Crystal  Symmetry  System  Functional  Remark  Result
Ga3PbAu2F16  #2  -  ML-r2SCAN  -  hole mass 24.7 m_e
Fm-3m Al(111) on Pna21 ZnSiN2(010)  -  -  ML-r2SCAN+rVV10 with HSE06 band edges  this method failed a lab check  ΦBn 1.95 eV
CdTe (110) with a Rh2Si overlayer  -  -  ML-r2SCAN  -  specific interfacial energy 1.14 J m⁻²
interface between Mo3Ti and Al2O3, with 2 interfacial O atoms per nm²  -  -  ML-r2SCAN  a learned potential made the glass  work of separation W_sep without relaxation 2.43 J m⁻²
P-1 Fe3Al2Si3(001) on R-3m Al4C3(0001)  -  -  ML-r2SCAN+rVV10  this method failed a lab check  work of separation W_sep 1.83 J m⁻²
Nb3Sb  #86  (110) surface plane  ML-PBEsol  -  workfunction 3.89 eV
Sr2RuO5  #12  -  ML-r2SCAN  -  bulk elastic modulus 69 GPa
Sr2Mg3S5  #139  native magnesium interstitial (Mg_i), Δμ at the growth limit of lowest defect ΔHf  ML-r2SCAN+rVV10 with HSE06 band edges  further charges may be stable  formation energy ΔEf with the Fermi level at the center of the bandgap 0.49 eV
SrWNF5  #31  -  ML-HSE06  without LO-TO splitting  ω_max(Γ) 1108 cm-1
La2Al3Ge4  #64  neutral missing lanthanum atom (VLa), in the lanthanum-rich limit  ML-r2SCAN  -  E_form 3.29 eV
tetragonal ThOS (001) on SiC (100) (F-43m)  -  -  ML-r2SCAN+rVV10 with HSE06 band edges  -  valence band offset Ev(ThOS) − Ev(SiC) -0.34 eV
glassy Hf29.5Lu5.2O62N3.3  -  -  ML-r2SCAN  a learned potential made the glass  ε(0) 19.2
Ca2Cu2SnGePd2  #166  (0001) surface plane  ML-r2SCAN  -  workfunction 2.57 eV
Li5ScS4  Pmmn  neutral Li vacancy, Li-rich  ML-r2SCAN  -  E_form 3.66 eV
amorphous Zr78S13K9 oxide  -  -  ML-r2SCAN+rVV10  a learned potential made the glass  elastic modulus (E) 104 GPa
ScIrHfN  #63  -  ML-r2SCAN  -  estimated electronic band gap 0.00 eV